| Compound | Symmetry | Theory | Result |
|---|---|---|---|
| non-crystalline silicon-selenium-sulfur (49 at.% Si, 9 at.% Se and 42 at.% S) | - | an ML model of a learned potential | volumetric mass density 2.24 g/cc |
| PdRu2As2 | I4/mmm, #139 | ML-r²SCAN | plasma frequency ω_p 4.32 eV |